ML estimates for materials that may not exist (not calculations)

We ran ML-r²SCAN on Ni4PtMg3 (P4/mmm) and found that its ε″ (interband, 0.75 eV) is 50.

We ran ML-r²SCAN on La$_{19}$Tb$_{19}$Er$_{20}$Mg$_{20}$ (Pnma, No. 62) and found that its ε″ (interband, 0.75 eV) is 57.

When MgAu4Al3 (P4/mmm) is calculated with ML-r²SCAN, the ε″ (interband, 0.75 eV) is 47.

When CaScBi$_{6}$ (P-6m2, No. 187) is calculated with ML-r²SCAN, the ε″ (interband, 0.75 eV) is 62.